{"formula": "AlSb(110) contacted by HfRh3", "xc": "ML-r2SCAN with HSE06 band edges", "remark": "this method failed a lab check", "n-type Schottky barrier [eV]": 1.0}
{"formula": "CdSiN2", "sg": "I-42d", "case": "indium incorporated on the cadmium sublattice (In(Cd))", "xc": "ML-r2SCAN with HSE06 band edges", "remark": "further charges may be stable", "(1+/0) CTL above the VBM [eV]": 3.0}
{"formula": "TlLaSe2", "sg": "R-3m", "case": "Tl vacancy, in the growth that favours it most", "xc": "ML-r2SCAN+rVV10 with HSE06 band edges", "remark": "further charges may be stable", "formation energy (E_F = E_g/2) [eV]": -0.4}
{"formula": "CsVOF4", "sg": "Pnma", "case": "(101) surface, from the bulk band edges", "xc": "ML-hybrid DFT (HSE06)", "IP [eV]": 9.3}
{"formula": "C13H12ClTiO3S", "sg": "P-1", "xc": "ML-r2SCAN+rVV10", "hole mass [m_e]": 14}
{"formula": "amorphous SiO2/HfO2 with an oxide layer of 50% Ac and 50% La", "xc": "ML-DFT (r2SCAN)", "remark": "a learned potential made the glass; this method failed a lab check; the HfO2 is largely crystalline", "ΔV_th [V]": -0.63}
{"formula": "Mn2Be9NbCd3Te15", "sg": "Pmn21", "xc": "ML-hybrid DFT (HSE06)", "predicted band gap [eV]": 1.1}
{"formula": "alpha-Cr", "case": "dilute-limit Pt incorporation", "xc": "ML-DFT (r2SCAN)", "solution energy relative to the elemental solute [eV]": -0.2}
{"formula": "amorphous Y0.9Ta0.1O1.6 on GaN", "xc": "ML-r2SCAN with hybrid band edges", "remark": "a learned potential made the glass; this method failed a lab check", "electron barrier from GaN into Y0.9Ta0.1O1.6 [eV]": 1.5}
{"formula": "amorphous Se85As15", "xc": "an ML model of a learned potential", "mass density [g/cm3]": 4.1}
{"formula": "PaGa6Pd2", "sg": "Pm", "xc": "ML-r2SCAN, quasi-harmonic to first order", "mean linear thermal expansion coefficient at 300 K from r2SCAN [ppm/°C]": 14}
{"formula": "ZnS(001) contacted by TaV2", "xc": "ML-r2SCAN with HSE06 band edges", "remark": "this method failed a lab check", "n-type Schottky barrier [eV]": 1.2}
{"formula": "Nd7MoO4Se8", "sg": "Pbam", "case": "(010) surface", "xc": "ML-DFT (r2SCAN)", "remark": "4f levels left out", "IP [eV]": 5.0}
{"formula": "SrCa11", "sg": "P6/mmm", "case": "(11-21) surface", "xc": "ML-DFT (r2SCAN)", "surface energy [J m-2]": 0.5}
{"formula": "Rb6PbMgY4S12", "sg": "P2/m", "case": "(11-2) surface", "xc": "ML-DFT (r2SCAN)", "surface energy [J m-2]": 0.3}
{"formula": "GaIr3", "sg": "P63/mmc", "case": "(11-24) surface", "xc": "ML-DFT (r2SCAN)", "energy of fluorine adsorption with the regularized-restored SCAN (r²SCAN) functional [eV]": -0.2}